About these data: all values are estimated by a machine-learned model of the named method and are neither calculated nor measured. Some random noise has been added.

Within the estimated HSE06 approximation, the trap binding energy (last interstitial only, all species neutral, positive if trapped) for an interstitial H atom bound to the vacancy-dopant cluster Se3V in silicon takes the value 2.75 eV.
Turning to interstitial Ag with a substitutional Ti atom as its nearest neighbour in silicon, the estimated HSE06 pair dissociation energy (energy needed to split the neutral pair into isolated neutral defects) amounts to 2.2 eV.
For the binding energy (separated minus paired, all defects neutral) of the nearest-neighbour configuration of the Hf_Si substitutional defect and interstitial Li in SiGe, ordered as zinc blende (the real alloy is random), estimated HSE06 yields about 0.7 eV.
Modelling a pair of adjacent defects in SiGe comprising Zr on the Si sublattice and the Pt_Si substitutional defect with estimated HSE06, one finds that the pairing energy (isolated neutral defects minus neutral pair, positive if bound) is 0.9 eV.
This section concerns SiGe (F-43m) with Cd substituting for Si sitting right next to a single Zr atom replacing Si, whose pair binding energy (energy of the isolated neutral defects minus that of the neutral pair) in estimated HSE06 is 0.8 eV.
If estimated HSE06 is used for the defect in silicon made by adding B at an interstitial site to a cluster of one P substituted next to a vacancy (remark: all defects neutral), the resulting incremental interstitial binding energy is 7.03 eV.
We report the estimated HSE06 binding energy (drop in energy from two distant neutral defects to one neutral pair) for an extra Fe atom between lattice sites as a nearest neighbour of a single Pt atom replacing Ge in SiGe as 1.46 eV.
In the case of one Sr atom in place of a host Si atom next to a single Hf interstitial in SiGe, ordered as zinc blende (the real alloy is random), the pair binding strength (energy by which the neutral pair lies below its separate neutral constituents) from estimated HSE06 is 2.3 eV.
For a vacant site bordered by four In in substitutional positions in Ge (Fd-3m) (remark: all defects neutral), the overall binding energy expected from estimated HSE06 is 4.42 eV.
